Neural-network predictions for materials that may not exist (not first-principles results).

AgCd2GaS4 (Pnma) / ML-HSE / estimated bandgap energy: 2.21 eV
Cs2Co2PdSe4 (Fmmm) / ML-HSE / estimated bandgap energy: 1.80 eV
LuFeGe2O7 (C2/m) / ML-HSE / estimated bandgap energy: 4.05 eV
copper magnesium gallium selenide CuMgGaSe3 (No. 19) / ML-HSE / estimated bandgap energy: 1.72 eV
O1 P1 Rb1 Th1 (No. 166) / ML-DD-r2SCANH with spin-orbit coupling / estimated bandgap energy: 2.42 eV
Ag1 Al3 Ga1 O8 Rb3 (No. 107) / ML-HSE / estimated bandgap energy: 4.12 eV
radium lead fluoride RaPbF4 (No. 129) / ML-GW (G0W0 from r2SCAN) / estimated bandgap energy: 6.87 eV
strontium yttrium vanadium oxide Sr2YVO6 (No. 12) / ML-HSE / estimated bandgap energy: 3.06 eV
barium zinc iridium oxide Ba4ZnIr3O12 (No. 2) / ML-HSE / estimated bandgap energy: 0.96 eV
As2 O8 Rb1 Ta1 (No. 12) / ML-HSE / estimated bandgap energy: 4.83 eV
O5 P1 Ta1 (No. 115) / ML-HSE / estimated bandgap energy: 4.87 eV
strontium rhenium sulfide Sr2Re6S11 (No. 167) / ML-HSE / estimated bandgap energy: 2.16 eV